Surrogate-model predictions

ML-r2SCAN+rVV10 predicts that V(110)/Re-terminated rhenium diboride-type ReB2(0001) (remark: this method has passed no lab check, and failed one on pairs that react) has a work of separation of 6.05 J/m².
ML-r2SCAN+rVV10 predicts that Ag2GeO3(001) covered by Ga3PO7(11-20) has a work of separation of 2.05 J/m².
ML-r2SCAN+rVV10 predicts that Pm-3m MgAu(110) on Ibam SiS2(110) (remark: this method failed a lab check: work of separation) has a work of separation of 0.28 J/m².
ML-r2SCAN+rVV10 predicts that CaCd2Sb2(01-11) covered by YCu5(11-21) (remark: this method failed a lab check: work of separation) has a work of separation of 1.65 J/m².
ML-r2SCAN+rVV10 gives Cs(100) covered by In(110) a work of separation of 0.92 J/m².
ML-r2SCAN+rVV10 gives Be(0001)/Si-terminated FeSi-type CoSi(111) (remark: this method has passed no lab check, and failed one on pairs that react) a work of separation of 3.6 J/m².
ML-r2SCAN+rVV10 gives Pnma FeB(210) on Fm-3m LiF(100) (remark: this method failed a lab check: work of separation) a work of separation of 0.45 J/m².
ML-r2SCAN+rVV10 predicts that Im-3m W(110) on Pnma LaGaO3(001) (remark: this method failed a lab check: work of separation) has a work of separation of 2.39 J/m².
ML-r2SCAN+rVV10 predicts that GaPO4(10-12) covered by V2C(010) (remark: this method failed a lab check: work of separation) has a work of separation of 2.97 J/m².
ML-r2SCAN+rVV10 predicts that Ba3V2O8(0001) covered by IrF3(0001) has a work of separation of 1.49 J/m².
ML-r2SCAN+rVV10 gives LaPb3(100) covered by LaZn(100) a work of separation of 1.89 J/m².
ML-r2SCAN+rVV10 gives Tl(0001)/aluminium diboride-type ScB2(10−11) (remark: this method has passed no lab check, and failed one on pairs that react) a work of separation of 1.45 J/m².